Estimates for ideal, clean interfaces

{"compound": "Fm-3m Cu(110) deposited on P4/mbm V3B2(201)", "method": "ML-estimated r2SCAN+rVV10", "work of separation [J/m^2]": 3.8}
{"compound": "P4_2/mnm IrO2(110) deposited on Pnnm PtGe2(110)", "method": "ML-estimated r2SCAN+rVV10", "work of separation [J/m^2]": 1.84}
{"compound": "I4/mcm CuAl2(101) deposited on Pnma Ni2Ge(100)", "method": "ML-estimated r2SCAN+rVV10", "work of separation [J/m^2]": 2.81}
{"compound": "baryte-type BaSO4(100)–Mo(110) interface", "method": "ML-estimated r2SCAN+rVV10", "remark": "this method failed a lab check: a work of adhesion's change between two substrates", "work of separation [J/m^2]": 0.82}
{"compound": "P4/nmm NdSF(001) deposited on F-43m GaSb(100)", "method": "ML-estimated r2SCAN+rVV10", "work of separation [J/m^2]": 0.43}
{"compound": "B-type pentoxide-type Ta2O5(111)–Ce(111) interface", "method": "ML-estimated r2SCAN+rVV10", "remark": "this method failed a lab check: a work of adhesion's change between two substrates", "work of separation [J/m^2]": 2.14}
{"compound": "FeSi-type CoSi(001)–Re(0001) interface", "method": "ML-estimated r2SCAN+rVV10", "remark": "this method has passed no lab check, and failed one on pairs that react", "work of separation [J/m^2]": 4.3}
{"compound": "γ-LiAlO2-type LiAlO2(100)–Sr(001) interface", "method": "ML-estimated r2SCAN+rVV10", "remark": "this method failed a lab check: a work of adhesion's change between two substrates", "work of separation [J/m^2]": 0.36}
{"compound": "P2_1/m TaSe3(001) deposited on P6_3/mmc PdTe(10-10)", "method": "ML-estimated r2SCAN+rVV10", "work of separation [J/m^2]": 0.4}
{"compound": "Cmcm ScGe(010) deposited on P-4m2 Ga2AsP(001) [zincblende (100)]", "method": "ML-estimated r2SCAN+rVV10", "remark": "this method failed a lab check: work of separation", "work of separation [J/m^2]": 1.68}
{"compound": "Al(111) on ZrN(110) (rock salt structure)", "method": "ML-estimated r2SCAN+rVV10", "remark": "this method has passed no lab check, and failed one on pairs that react", "work of separation [J/m^2]": 2.98}
{"compound": "B-terminated rhenium diboride-type ReB2(0001)–Co(0001) interface", "method": "ML-estimated r2SCAN+rVV10", "remark": "this method has passed no lab check, and failed one on pairs that react", "work of separation [J/m^2]": 4.12}
{"compound": "P21/m HfSe3(001) on F-43m HoAuSn(110)", "method": "ML-estimated r2SCAN+rVV10", "work of separation [J/m^2]": 1.34}
{"compound": "P63/mmc Hf(0001) on R-3m Ba3P2O8(0001)", "method": "ML-estimated r2SCAN+rVV10", "remark": "this method failed a lab check: work of separation", "work of separation [J/m^2]": 0.63}
{"compound": "Mg-terminated aluminium diboride-type MgB2(0001)–Cu(111) interface", "method": "ML-estimated r2SCAN+rVV10", "remark": "this method has passed no lab check, and failed one on pairs that react", "work of separation [J/m^2]": 2.82}
{"compound": "P4/mcc TaTe4(100) on Fm-3m K2PtCl6(100)", "method": "ML-estimated r2SCAN+rVV10", "remark": "this method failed a lab check: work of separation", "work of separation [J/m^2]": 0.19}